Surrogate-model predictions

crystal, method, remark, work of separation [J/m²]
Mo₂C (010) grown on PbSb₂O₆ (112̄0), surrogate r2SCAN+rVV10, this method failed a lab check: work of separation, 3.5
P213 RhSi(110) on Fm-3m NiSi2(110), surrogate r2SCAN+rVV10, -, 2.4
P21/c Co2Al9(001) on P4/mmm TiAl(110), surrogate r2SCAN+rVV10, -, 3.8
Ta (110) grown on NiS (022̄1), surrogate r2SCAN+rVV10, -, 4.3
Cmcm CrB(010) on Pnnm CaCl2(100), surrogate r2SCAN+rVV10, this method failed a lab check: work of separation, 0.7
HfSi₂ (010) grown on Nb₃Se₄ (112̄0), surrogate r2SCAN+rVV10, -, 1.8
HfB₁₂ (110) grown on LuRh₂ (110), surrogate r2SCAN+rVV10, -, 5.3
Co₂FeAl (110) grown on V₂AlC (0001), surrogate r2SCAN+rVV10, -, 5.3
NbAu₂ (112̄0) grown on BaNb₇O₉ (001), surrogate r2SCAN+rVV10, -, 1.8
ZrGe (001) grown on Fe₃Al (100), surrogate r2SCAN+rVV10, -, 3.4
film of V (110) on Hf-terminated orthorhombic perovskite-type SrHfO₃ (010), surrogate r2SCAN+rVV10, this method failed a lab check: a work of adhesion's change between two substrates, 2
FeNi (001) grown on Ti₅Si₃ (0001), surrogate r2SCAN+rVV10, -, 3.9